This document contains no calculations or measurements, only machine-learned estimates of what each named method would give. Some random noise has been added.

Our estimated HSE06 estimate of the complex binding energy (sum of the two neutral formation energies minus that of the neutral pair) for vanadium at an interstitial site paired with an extra Zn atom between lattice sites at nearest-neighbour distance in Ge is 1.25 eV.
Entry for W substituting for Ge and a single Mg atom replacing Si side by side in SiGe (remark: all defects neutral): estimated HSE06 defect-defect binding energy = 0.6 eV.
With estimated HSE06, the neutral complex binding energy for the nearest-neighbour pair of O at a site normally held by Ge and the Pd_i defect in SiGe (F-43m) is 2.1 eV.
When the 1NN complex of the Ca_Si substitutional defect with Fe occupying one Si site in SiGe is treated with estimated HSE06, the binding energy (cost of moving the two defects far apart, all species neutral) is 1.2 eV.
If estimated HSE06 is used for germanium containing the Cl_i defect attached to the Se3V cluster (remark: all defects neutral), the resulting stepwise interstitial binding energy is 3.1 eV.
The estimated HSE06 number for the binding energy (cost of moving the two defects far apart, all species neutral) of Re on a host lattice site and a single Re atom replacing Si on neighbouring sites in silicon is about 1.3 eV.
Based on estimated HSE06, the pair binding strength (energy by which the neutral pair lies below its separate neutral constituents) for one Na atom in an interstitial position paired with one Ta atom in an interstitial position at nearest-neighbour distance in Si is estimated at about 0.8 eV.
